Rough figures, taken from calculations and perturbed at random

Q: What does approximate r2SCAN give for interstitial Hf atoms with charge +2 in Al2O3 (corundum)?
A: The long-range migration barrier (along [0 0 1]) is 3.27 eV.

Q: What does approximate HSE06 give for the first-neighbour pair formed by the H_i defect and one Ga atom in place of a host Si atom in 4H-SiC?
A: The 0/-2 charge-state transition energy above the VBM is 2.56 eV.

Q: What does approximate HSE06 give for N occupying one O site immediately neighbouring a single Zn atom replacing Sn in rutile SnO2 (remark: N_O–Zn_Sn(+5) may not be converged; N_O(+4) may not be converged; the host may rearrange around N_O(+4))?
A: The pair binding energy (N_O(+4) + Zn_Sn(+1) → N_O–Zn_Sn(+5)) is 5.23 eV.

Q: What does approximate HSE06 give for the nearest-neighbour configuration of Ca substituting for Ga and Hf substituting for Ga in beta-Ga2O3?
A: The transition level above valence band (+1/0) is 0.43 eV.

Q: What does approximate HSE06 give for Sc in place of one Hf atom next to substitutional Sc on the Hf sublattice in monoclinic HfO2 (remark: the host may rearrange around Sc_Hf–Sc_Hf(+2); the host may rearrange around Sc_Hf(+1))?
A: The association energy for Sc_Hf(+1) + Sc_Hf(+1) → Sc_Hf–Sc_Hf(+2) is 1 eV.

Q: What does approximate HSE06 give for the Al vacancy beside N at an O site in rhombohedral LaAlO3 (remark: the host may rearrange around v_Al(-1))?
A: The pair binding energy at total charge +2 is 5.72 eV.

Q: What does approximate HSE06 give for sulfur substituting for phosphorus next to sulfur substituting for phosphorus in zinc-blende GaP (remark: the host may rearrange around S_P–S_P(0))?
A: The binding energy (positive if they attract) (S_P(+1) + S_P(+1) + 2 e⁻ → S_P–S_P(0)) is 0.9 eV.

Task: estimate the approximate HSE06 result for the Ge_La-Zr_La pair in hexagonal La2O3.
Answer: binding energy (positive if they attract) (Ge_La(+1) + Zr_La(+1) → Ge_La–Zr_La(+2)) 0.43 eV

Task: estimate the approximate HSE06 result for Si on the B site beside Mg in place of one B atom in BN (space group F-43m).
Answer: +1/0 level relative to the VBM 0.16 eV

Q: What does approximate HSE06 give for the Y_Zr substitutional defect and substitutional Ca on the Zr site side by side in m-ZrO2 (remark: the host may rearrange around Ca_Zr–Y_Zr(0); the host may rearrange around Ca_Zr(0))?
A: The fixed-charge binding energy for Ca_Zr(0) + Y_Zr(0) → Ca_Zr–Y_Zr(0) is 0.5 eV.

Q: What does approximate HSE06 give for Re substituting for W directly beside an empty W lattice site in tungstenite (WS2) (space group P63/mmc)?
A: The transition level below conduction band (-1/-2) is 0.45 eV.

Task: estimate the approximate HSE06 result for interstitial F with C on the N sublattice as its nearest neighbour in wurtzite GaN (remark: C_N–F_i can rearrange into a lower defect; F_i can rearrange into a lower defect).
Answer: binding energy (attraction positive) for C_N(0) + F_i(0) → C_N–F_i(0) 2.08 eV

Task: estimate the approximate r2SCAN result for migration of interstitial magnesium in Si (space group Fd-3m) (diamond-cubic, charge +2).
Answer: migration enthalpy (in all three dimensions) 0.52 eV

Q: What does approximate HSE06 give for carbon on the silicon site paired with a fluorine atom at an interstitial site in SiGe, ordered as zinc blende (the real alloy is random) (remark: C_Si–F_i(+1) can rearrange into a lower defect; C_Si(0) can rearrange into a lower defect; F_i(+1) can rearrange into a lower defect; F_i can rearrange into a lower defect)?
A: The binding energy at E_F = the valence band's top is 0.35 eV.

Task: estimate the approximate HSE06 result for a silicon atom occupying a nitrogen site paired with silicon in place of one nitrogen atom in beta-Si3N4.
Answer: binding energy (positive if they attract) (Si_N(-1) + Si_N(-1) → Si_N–Si_N(-2)) 0.3 eV

Task: estimate the approximate HSE06 result for O replacing a C atom next to an extra, interstitial C atom in diamond.
Answer: binding energy with pair and constituents neutral 9.49 eV